Rough figures, taken from calculations and perturbed at random.

Modelling the C-doped Σ5(210) GB of Cu (2-fold cell) with the dopant at interstitial site 2 and the large-volume Cu site vacant with approximate r2SCAN (Ansatz, on a learned potential's structure, mesh ang: 32), one finds that the energy of segregation per defect is -0.83 eV.
For the energy of segregation per defect for a Σ17(410) grain boundary in Cu with S in hole 1 and O for its roomy atom, the approximate DFT (r2SCAN) value is -0.90 eV.
With exchange and correlation described by approximate r2SCAN (Ansatz, on a learned potential's structure, mesh ang: 32), the energy of segregation per defect for a 3-fold supercell of the copper Σ3(111) grain boundary containing an open-site vacancy and substitutional sulfur on the compressed site is -0.33 eV.
In approximate r2SCAN (Ansatz, on a learned potential's structure, mesh ang: 32), the energy of segregation per defect associated with a Σ3(111) boundary in tungsten containing an interstitial hydrogen impurity at site 1 is about -1.0 eV.
In approximate r2SCAN (VASP, on a learned potential's structure, cutoff ev: 450, mesh ang: 32, semicore: True), the energy of segregation per defect associated with a (11-21) grain boundary in Ru with O in hole 2 is about -0.52 eV.
